# Properties predicted by machine learning for real and hypothetical materials

ML-DFT-r2SCAN gives MnTaHfSi in P21/m a Young's modulus of 248 GPa. ML-DFT-r2SCAN gives Ir2RuY5 in Cm a colour CIELAB (L*) of 77.0. ML-DFT-r2SCAN predicts that Sc6N3S in P21/m has a cohesive energy of 5.80 eV/atom. ML-DFT-r2SCAN gives Zr3Cu2O8 in R-3m an electron mass (in the ab plane) of 3.0 m_e. ML-DFT-r2SCAN gives Mg3Pd2Zn4 in P-3m1 a wavelength (dip in reflectance) of 564 nm. ML-DFT-r2SCAN gives SrCu2Au4 in I4/mmm a states at the Fermi level of 0.341 per eV per atom. ML-r²SCAN+U gives Nb2MnO6 in C2/m (at 300 K) a median speed (heat carriers) of 3.02 km/s. ML-r²SCAN+rVV10 predicts that Ho2O2Se (0001) (P-3m1) covered by CuI (110) (F-43m) has a shortest distance across of 1.98 Å.